Estimated by a model fitted to DFT

rutile GeO2, N replacing an O atom paired with a Na atom at an interstitial site
functional: surrogate HSE06
binding energy (positive if they attract) (N_O(+3) + Na_i(+1) → N_O–Na_i(+4)): -0.66 eV

α-Al2O3 (space group R-3c), Hf on the Al site paired with a Be interstitial
functional: estimated HSE06
binding energy (attraction positive) for Hf_Al(+1) + Be_i(+2) → Hf_Al–Be_i(+3): -0.79 eV

WS2 (space group P63/mmc), lanthanum migration by the interstitial mechanism, bulk 2H, charge +1
functional: ML-estimated r2SCAN
diffusion barrier: 1.52 eV

zinc-blende SiGe (space group F-43m), substitutional Sc on the Si sublattice paired with a vacancy on the Si site, an ordered alloy
functional: ML-estimated HSE06
binding energy for all-neutral constituents: 0.72 eV

zinc-blende ZnSe, single Na interstitial adjacent to Sn substituting for Zn
functional: ML-HSE06
remark: shallow levels aren't counted
transition level above valence band (+1/0): 2.41 eV

GaP (space group F-43m), interstitial S atom carrying total charge +2, zinc-blende
functional: ML-predicted HSE06
migration enthalpy: 1.6 eV

β-Ga2O3, vanadium in an interstitial position neighboring N in an interstitial position
functional: ML-predicted HSE06
remark: shallow levels aren't counted
transition level above valence band (+2/+1): 2.57 eV

bixbyite Sc2O3, Mo(i) with charge +2
functional: estimated r2SCAN
kinetic barrier to long-range diffusion: 2.06 eV

α-quartz SiO2, Ca on Si's site next to Ga on Si's site
functional: estimated HSE06
remark: shallow levels aren't counted
transition level above valence band (-1/-2): 3.57 eV

4H-SiC, In at a C site next to the C vacancy
functional: ML-HSE06
binding energy (positive if they attract) (In_C(-1) + v_C(+2) → In_C–v_C(+1)): 2.9 eV

ceria (CeO2) (space group Fm-3m), N_O-C_i pair
functional: surrogate HSE06
stabilization energy of the pair in N_O(-1) + C_i(+2) → N_O–C_i(+1): 1.85 eV

wurtzite GaN, nearest-neighbor pair of an Y atom occupying a Ga site and Ge replacing a Ga atom
functional: estimated HSE06
binding energy (positive if they attract) (Fermi level at the valence band's top): 0.06 eV

crystalline InGaZnO4, with Ga and Zn ordered in rows, Ca substituting for In with La on the Zn sublattice as its nearest neighbour
functional: surrogate HSE06
remark: shallow levels aren't counted
position of the +1/0 level above the VBM: 0.22 eV

cubic BAs (space group F-43m), nearest-neighbour configuration of the As_B substitutional defect and the Ta-on-B substitution
functional: ML-HSE06
remark: shallow levels aren't counted
depth of the +1/0 level below the CBM: 0.57 eV

wurtzite AlN (space group P63mc), Zr_Al-Ni_i complex
functional: ML-predicted HSE06
neutral complex dissociation energy: 0.69 eV

romarchite (SnO), K_Sn-Ti_Sn complex
functional: ML-estimated HSE06
binding energy of the pair in charge state 0: 0.17 eV

cuprite Cu2O, nearest-neighbor pair of a Hf atom occupying a Cu site and substitutional C on the O sublattice
functional: ML-HSE06
remark: shallow levels aren't counted
transition level above valence band (0/-1): 1.36 eV

Hf0.5Zr0.5O2 in hafnia's polar orthorhombic form, with Hf and Zr in alternate (001) planes, As atom occupying a Hf site next to N at an O site
functional: estimated HSE06
remark: shallow levels aren't counted
(0/-2) level measured from the valence band maximum: 3.89 eV

rutile TiO2 (space group P42/mnm), 1NN complex of a single Hf atom replacing Ti with Be occupying one Ti site
functional: surrogate HSE06
binding energy (positive if they attract) (Be_Ti(0) + Hf_Ti(0) → Be_Ti–Hf_Ti(0)): 0.15 eV

Ge, vacancy-mediated Fe_Ge (V_Ge partner) [-2], diamond-cubic
functional: ML-HSE06
rate-limiting migration barrier: 1.3 eV

bixbyite Y2O3, Si in place of one Y atom beside Sb on the Y site
functional: ML-predicted HSE06
pair binding energy for a Fermi level at mid-gap: 0.46 eV

diamond, As on C's site next to F on C's site
functional: estimated HSE06
complex binding energy with E_F at the conduction band's bottom: 5.88 eV

diamond cubic Si (space group Fd-3m), complex of N substituting for Si and a Fe atom at an interstitial site
functional: ML-estimated HSE06
binding energy associated with N_Si(-1) + Fe_i(0) → N_Si–Fe_i(-1): 1.14 eV

zinc-blende InP (space group F-43m), single Na atom replacing In in the first coordination shell of substitutional Sn on the In site
functional: ML-HSE06
binding energy (positive if they attract) (Fermi level at the conduction band's bottom): 0.61 eV